Neural-network predictions for real and hypothetical materials (not calculations):

Calculations on Pd₄PtGa₅ [P4/mmm] with ML-DFT (r2SCAN) yield a stiffness matrix element C66 of 52 GPa.
With ML-r2SCAN+U, we obtain for Mn₂GeTaN₈ [Cmmm] a stiffness matrix element C66 of 69 GPa.
Calculations on C2H12F6N2Si [C2/c] with ML-r2SCAN+rVV10 yield a stiffness matrix element C66 of 7 GPa.
Calculations on C2H5ClN6PbSe [P21/c] with ML-r2SCAN+rVV10 yield a stiffness matrix element C66 of 9 GPa.
With ML-DFT (r2SCAN), we obtain for Sc₆AlSi₂ [Immm] a stiffness matrix element C66 of 63 GPa.
Calculations on ScAgAu [I4mm] with ML-DFT (r2SCAN) yield a stiffness matrix element C66 of 91 GPa.
Calculations on Cd5CaO6 [C2/m] with ML-DFT (r2SCAN) yield a stiffness matrix element C66 of 56 GPa.
Calculations on Tl₇Bi₃ [Cmmm] with ML-r2SCAN+rVV10 yield a stiffness matrix element C66 of 8 GPa.
With ML-DFT (r2SCAN), we obtain for Sr3ScZn2B6Ir3 [I4mm] a stiffness matrix element C66 of 81 GPa.
Calculations on Sc₇Ga₁₈Fe₉Ru₅ [P4̄2m] with ML-DFT (r2SCAN) yield a stiffness matrix element C66 of 75 GPa.
With ML-r2SCAN+rVV10, we obtain for Ba₃Sn₃Bi₄Sb₂S₁₈ [P2₁/m] a stiffness matrix element C66 of 20 GPa.
With ML-DFT (r2SCAN), we obtain for CrAu₁₄Zn [Amm2] a stiffness matrix element C66 of 22 GPa.
With ML-DFT (r2SCAN), we obtain for ScGaZn₂ [Pnma] a stiffness matrix element C66 of 62 GPa.
Calculations on holmium(III) telluride [P2₁/m] with ML-DFT (r2SCAN) yield a stiffness matrix element C66 of 21 GPa.
Calculations on CaPb₂MgTe₂O₁₂ [I4₁md] with ML-r2SCAN+rVV10 yield a stiffness matrix element C66 of 51 GPa.
With ML-DFT (r2SCAN), we obtain for Y₄RhSe₃ [P4/mmm] a stiffness matrix element C66 of 56 GPa.
Calculations on SrBrP [P4/nmm] with ML-r2SCAN+rVV10 yield a stiffness matrix element C66 of 26 GPa.
Calculations on Li2NiSi [P42/mmc] with ML-DFT (r2SCAN) yield a stiffness matrix element C66 of 48 GPa.
With ML-DFT (r2SCAN), we obtain for ScMnCoGe₂ [I4̄m2] a stiffness matrix element C66 of 71 GPa.
With ML-DFT (r2SCAN), we obtain for Ca3Ni4Al4P3 [I4/mmm] a stiffness matrix element C66 of 70 GPa.
With ML-DFT (r2SCAN), we obtain for CrCo2SiB [I4mm] a stiffness matrix element C66 of 160 GPa.
Calculations on Y₅BiTe₄ [I4/mmm] with ML-r2SCAN+rVV10 yield a stiffness matrix element C66 of 73 GPa.
Calculations on YSb₃Pd₄ [P4/mmm] with ML-DFT (r2SCAN) yield a stiffness matrix element C66 of 18 GPa.
With ML-DFT (r2SCAN), we obtain for HfZrSiAu [P4mm] a stiffness matrix element C66 of 63 GPa.
Calculations on Sr₆Sm₃SiGe₉ [Amm2] with ML-DFT (r2SCAN) yield a stiffness matrix element C66 of 48 GPa.
With ML-DFT (r2SCAN), we obtain for ScZrMg [P4/nmm] a stiffness matrix element C66 of 24 GPa.
Calculations on Sr2Ca4YCu3Ni8 [Pm] with ML-DFT (r2SCAN) yield a stiffness matrix element C66 of 30 GPa.
Calculations on Sc₄LuS₂Se [P2/m] with ML-r2SCAN+rVV10 yield a stiffness matrix element C66 of 56 GPa.
Calculations on SnInF₆ [P1̄] with ML-DFT (r2SCAN) yield a stiffness matrix element C66 of 18 GPa.
With ML-r2SCAN+rVV10 and r2SCAN, we obtain for AgMg₂BiSe₄ [Cm] a stiffness matrix element C66 of 8 GPa.
Calculations on YbYGa₂ [Pnma] with ML-DFT (r2SCAN) yield a stiffness matrix element C66 of 47 GPa.
With ML-DFT (r2SCAN), we obtain for Li₃Ag₃Se₄ [Pmc2₁] a stiffness matrix element C66 of 14 GPa.